Machine-learning estimates:

When La2Pd6Sb (R-3m) is calculated with ML-r2SCAN, the imaginary part of the interband dielectric function at 3 eV is 12.7.
When Mn3Ni (I4/mmm) is calculated with ML-r2SCAN, the imaginary part of the interband dielectric function at 3 eV is 18.9.
We ran ML-r2SCAN on GdPt2Zn (Pmmn) and found that its imaginary part of the interband dielectric function at 3 eV is 11.5.
When LaIrSb (P213) is calculated with ML-r²SCAN+rVV10, the imaginary part of the interband dielectric function at 3 eV is 12.8.
When Ba2Zn2In (Immm) is calculated with ML-r2SCAN, the imaginary part of the interband dielectric function at 3 eV is 8.8.
When PrDy2Mg3Sn4Pd2 (Cmcm) is calculated with ML-r2SCAN, the imaginary part of the interband dielectric function at 3 eV is 15.2.
When Zr2AlSn3 (P-4m2) is calculated with ML-r2SCAN, the imaginary part of the interband dielectric function at 3 eV is 21.1.
When BaPtCuSn2 (I-4m2) is calculated with ML-r2SCAN, the imaginary part of the interband dielectric function at 3 eV is 9.0.
We ran ML-r2SCAN on Ti6ScSb2 (P-62m) and found that its imaginary part of the interband dielectric function at 3 eV is 15.2.
We ran ML-r2SCAN on Ba2GaAu6Ge (C2/m) and found that its imaginary part of the interband dielectric function at 3 eV is 7.48.
We ran ML-r2SCAN on Gd2Al6Ge3 (P-62m) and found that its imaginary part of the interband dielectric function at 3 eV is 23.9.
When La2Ga3In4 (P1) is calculated with ML-r2SCAN, the imaginary part of the interband dielectric function at 3 eV is 15.8.